Source of all values: a machine-learned model estimating the named method's output, not calculations or measurements. Some random noise has been added.

For the Sr(001)/rock salt-type ZrC(001) junction incorporating H impurities at 7.0e14 cm⁻² (remark: this method has passed no lab check, and failed one on pairs that react), the ML-r2SCAN+rVV10 relaxed separation energy per unit area is 1.26 J/m2.
For In(101) on La2SiO5(-101) (X1 oxyorthosilicate structure) with 5.5 atoms of Cr per square nanometre trapped beneath the film (remark: this method failed a lab check: a work of adhesion's change between two substrates), the work of adhesion (energy per area to part the interface into relaxed surfaces, leaving the impurity where the energy is lower) expected from ML-r2SCAN+rVV10 is 0.93 J/m².
The short answer is that the ML-r2SCAN separation energy per unit area (after relaxation, impurity kept on the side that minimizes the energy) for a film of Ir(001) on Y2O3(110) (bixbyite structure) with 11.4 B atoms per square nanometre at the interface (remark: not checked against measurements) is 1.81 J/m2.
Entry for the Au(111)-on-zircon-type YVO4(100) interface carrying 0.92 ML of B (remark: this method failed a lab check: a work of adhesion's change between two substrates): ML-r2SCAN+rVV10 relaxed interfacial work of separation = 0.8 J/m2.
The ML-r2SCAN+rVV10 prediction for the relaxed film-substrate work of separation of Cu(001) on NiSi(011) (MnP structure) with a sheet density of 1.1e15 B atoms per cm² trapped beneath the film (remark: this method has passed no lab check, and failed one on pairs that react) is 2.9 J/m2.
The ML-r2SCAN functional places the impurity-modified work of separation for the Sn(100)/Si-ended 312 MAX-type Ti3SiC2(0001) interface after the addition of 9.2e14 atoms/cm² of Cl (remark: not checked against measurements) at 0.0 J/m2.
For Pd(111) in contact with polar orthorhombic hafnia-type ZrO2(210) across an interface containing 5.2e14 atoms/cm² of B (remark: this method failed a lab check: a work of adhesion's change between two substrates), we find the ML-r2SCAN+rVV10 relaxed separation work to be 1.5 J/m2.
The short answer is that the ML-r2SCAN+rVV10 separation energy per unit area (after relaxation, impurity kept on the side that minimizes the energy) for the Co(0001)/CeO2(111) (fluorite structure) junction incorporating B at an areal density of 7.9 nm^-2 (remark: this method failed a lab check: a work of adhesion's change between two substrates) is about 2.2 J/m2.
For an overlayer of Sb(0001) on S-ended 211 MAX-type Ti2SC(0001) with Cl at 3.8 atoms per nm² at the buried interface (remark: this method has passed no lab check, and failed one on pairs that react), we find the ML-r2SCAN+rVV10 work of separation to be about 0.21 J/m².
The work of separation (relaxed separated slabs minus the joined interface, per unit area, with the impurity on its preferred side) that ML-r2SCAN+rVV10 assigns to Ni(001) in contact with TaN(001) (rock salt structure) across an interface containing C at a dose of 1.5e15 cm^-2 (remark: this method has passed no lab check, and failed one on pairs that react) is 2.4 J/m2.
The entry for the Re(0001)/tugarinovite-type MoO2(010) interface with H impurities at 1.4e15 cm⁻² (remark: not checked against measurements) records the ML-r2SCAN relaxed separation work (lower of the values for leaving the impurity on the film or on the substrate) as about 0.2 J/m².
As for the In(101)/C49-type ZrSi2(001) stack with 5.5 B atoms per square nanometre between the layers (remark: this method has passed no lab check, and failed one on pairs that react), the separation energy per unit area (after relaxation, impurity kept on the side that minimizes the energy) with ML-r2SCAN+rVV10 comes out at 1.2 J/m2.
Entry for AgMg(110) bonded to CoSi2(111) (fluorite structure) with P impurities at 6.6e14 cm⁻² in between (remark: not checked against measurements): ML-r2SCAN relaxed work of separation = about 1.4 J/m².
We report the ML-r2SCAN relaxed work of separation (cost per unit area of detaching the film, with the impurity on the more favourable face) for the Na(110)/baddeleyite-type ZrO2(111) junction incorporating N at an areal density of 12.1 nm^-2 (remark: not checked against measurements) as about 0.7 J/m2.
